formula	space group	case	method	remark	result
junction between Si0.78125Ge0.125Sn0.09375 and SiSn (Sn content 12.5%) on a (001) Si0.1875Ge0.8125 substrate	-	-	ML-HSE06+SOC	this method failed a lab check	band offset CBM(Si0.875Sn0.125) − CBM(Si0.78125Ge0.125Sn0.09375) -0.03 eV
triclinic Na2CaNpSe4	P-1, no. 2	(10-1) face	ML-r2SCAN+rVV10	-	surface energy σ 0.48 J/m2
tetragonal Zr3BN5	P4/ncc, no. 130	V_N (q = 0), N-rich limit	ML-r²SCAN	-	formation enthalpy 2.57 eV
Be3Zn10CuSe2S12	P1	(2-10) surface	ML-r²SCAN	-	ionization potential 5.95 eV
tetragonal TiSn2O4	P4_2/mbc, no. 135	H_i, optimal growth conditions for forming the defect	ML-r2SCAN with HSE06 band edges	further charges may be stable	formation energy (EF = Eg/2) 1.01 eV
triclinic Hf8Zr2Si7Ge2	P-1, no. 2	silicon vacancy migration, path: the easiest	ML-r2SCAN on a learned potential's paths	-	activation barrier for hopping 1.47 eV
hexagonal SmPt4B	P6/mmm, no. 191	(10-12) face	ML-r²SCAN	-	work function φ 4.56 eV
trigonal KRhCdH6	P312, no. 149	V_K	ML-r2SCAN+rVV10 with HSE06 band edges	further charges may be stable	charge-state transition level (-/0) referenced to the VBM 0.92 eV
orthorhombic Zr3Ta13Mn6Co6	Cmmm, no. 65	-	ML-r²SCAN	-	bulk modulus B 206 GPa
monoclinic Rb8CaCd2Cl6F8	C2/m, no. 12	-	ML-r²SCAN	-	shear elastic modulus 12.3 GPa
amorphous Al75Si14Ti11 oxide	-	-	ML-r2SCAN+rVV10	a learned potential made the glass	Young's modulus 141 GPa
Co6Hf5	C2/c	-	ML-r²SCAN	-	shear elastic modulus 65 GPa